Surrogate-model predictions

ML-predicted r²SCAN+rVV10 gives cubic FeNi3(100)/cubic Ba2MgWO6(100) (remark: this method failed a lab check: work of separation) a work per unit area to separate the interface into two free surfaces of 2 J/m².
ML-predicted r²SCAN+rVV10 gives Pm-3m TmAu(110) on P63/mmc YSF(0001) (remark: this method failed a lab check: work of separation) a work per unit area to separate the interface into two free surfaces of 1.26 J/m².